These notes report only estimates from a machine-learned model of what the named methods would give, not calculations or measurements. Some random noise has been added.

Checked the ML-HSE06 binding energy (positive if they attract) (between neutral defects) for Pt on Ge's site next to Ta on Ge's site in zinc-blende SiGe (F-43m, an ordered alloy) and got 1.51 eV.
If you need the E_bind for neutral pair from neutral constituents (> 0 is attractive) for As on Si's site next to Be on Si's site in zinc-blende SiGe (F-43m, an ordered alloy), ML-HSE06 gives about 1.4 eV.
The ML-HSE06 number for the binding energy (positive if they attract) (between neutral defects) of Ni on Si's site next to interstitial Hf in zinc-blende SiGe (F-43m, an ordered alloy) is 2.8 eV.
Here the relaxed work of separation (cost per unit area of detaching the film, with the impurity on the more favourable face) for TiAl(101) on tetragonal zirconia-type HfO2(001) with 6.5 atoms of O per square nanometre trapped beneath the film (remark: not checked against measurements) is given by ML-r2SCAN as about 1.72 J m⁻².
Method: ML-HSE06; property: binding energy (positive if they attract) (between neutral defects); structure: interstitial Au next to interstitial Hf in diamond cubic Si (Fd-3m); value: 1.5 eV.
Turning to a Hf–Si defect pair (Hf_{i}–Si_{As}) in cubic boron monoarsenide (F-43m), the ML-HSE06 complex binding energy for neutral defects (positive if bound) amounts to about 2.2 eV.
What does ML-r2SCAN give for the work of separation (relaxed separated slabs minus the joined interface, per unit area, with the impurity on its preferred side) of Ta-terminated tungsten carbide-type TaN(0001) covered first with an amount of Mn equivalent to 0.92 ML and then with Nb(110) (remark: not checked against measurements)? 5.1 J m⁻².
Question: For substitutional N on the Ge site located at the Ge(001)/YSi boundary (remark: an idealized interface), what is the minimum segregation energy (interface minus semiconductor interior, at the most favourable site) in ML-r2SCAN? Answer: -3.9 eV.
Result for Sn on the Si sublattice at the Si(001) face beneath a layer of LaCu2 (remark: an idealized interface), ML-r2SCAN level, segregation energy (dopant energy at the best interface site minus that inside the semiconductor): about -0.95 eV.
The ML-r2SCAN functional places the segregation energy (final minus initial energy as the dopant leaves the semiconductor interior for the best interface site) for substitutional Zn on the Si site placed at the ZrSi-on-Si(110) interface (remark: an idealized interface) at -2.1 eV.
For P at a site normally held by Si sitting between the Ta film and the SiGe(110) surface (remark: an idealized interface), ML-r2SCAN gives the interface segregation energy (referenced to the dopant inside the semiconductor, negative if the best interface site attracts it) as about -1.3 eV.
For the Se_Ge substitutional defect at the ZrVSi/Ge(110) interface (remark: an idealized interface), we find the ML-r2SCAN interfacial dopant segregation energy to be -2.9 eV.
Result for a layer of In(101) on a substrate of Ta2C(0001) with a sheet density of 9.3e14 C atoms per cm² sandwiched between them (remark: this method has passed no lab check, and failed one on pairs that react), ML-r²SCAN+rVV10 level, film-substrate work of separation (including relaxation, with the impurity remaining on the surface where it is more stable): 1.6 J m⁻².
The ML-r²SCAN+rVV10 prediction for the relaxed separation energy per unit area of an overlayer of Ir(111) on PtCoO2(01-12) with 1.0e15 atoms/cm² of F at the buried interface (remark: this method has passed no lab check, and failed one on pairs that react) is 1.8 J m⁻².
